Estimates, from a fitted model

Columns: ML-estimated lattice constant c [angstroms]; ML-estimated Debye temperature [K]; ML-estimated linear thermal expansion coefficient [10⁻⁶/K]; ML-estimated thermal conductivity [W/(m K)]; ML-estimated formation enthalpy [eV/atom]
lithium pertechnetate (LiTcO4) (space group I41/a) | 11.52 310 39.3 2.77 -1.70
P4Rh5 (space group P63/mmc) | 5.78 360 10.1 9.4 -0.74
VMgKF6 (space group P42/mnm) | 7.73 420 14.6 2.62 -3.43
NbB2Si3 (space group P6/mmm) | 8.12 720 7.4 38.4 -0.29
ReK3S5 (space group P31) | 10.92 180 30.4 1.30 -0.99
Rh2Se3Si3 (space group R3) | 10.64 380 8.0 12.1 -0.63
Mn0.94Fe0.06NiGe (space group P63/mmc) | 5.76 370 15.4 7.9 -0.31
Sn0.18Ge0.82Te (space group R3m) | 12.68 200 15.3 1.10 -0.24
RbSr2Ta3O10 (space group P4/mmm) | 16.11 380 10.1 1.93 -3.16
K2SnCl4 (space group P4/mmm) | 11.70 190 35.1 0.77 -1.75
BiI0.13Br0.87O (space group P4/nmm) | 9.07 160 22.1 0.86 -1.15
Sm0.12Y0.88AsO4 (space group I41/amd) | 7.17 470 5.3 8.9 -2.72
CuHoPAs2 (space group P-3m1) | 7.93 280 11.5 5.6 -0.72
SnEu2Ge2 (space group P4/mbm) | 4.967 210 16.7 6.4 -0.71
La4Si2Se3O7 (space group I41/amd) | 11.23 340 9.4 3.08 -3.20
Sn2Pt2Pr (space group I4/mmm) | 11.25 190 12.4 17.9 -0.92
La3Mg2Cu13 (space group R-3m) | 9.68 270 15.5 25.6 -0.16
Ba2H3PO6 (space group P-62m) | 6.14 310 18.1 1.42 -2.43
Ir4Be2BaO11 (space group P63/mmc) | 9.00 370 7.2 4.93 -1.62
Y0.05Ba2.95Ge16Ir4 (space group I4/mmm) | 9.57 250 12.4 4.97 -0.41
YYbO3 (space group R-3c) | 11.79 440 8.0 4.30 -3.86
In6La11Si4 (space group I4/mmm) | 11.46 210 11.4 1.24 -0.67
CuLu2O4 (space group I4/mmm) | 11.99 360 11.9 7.0 -2.96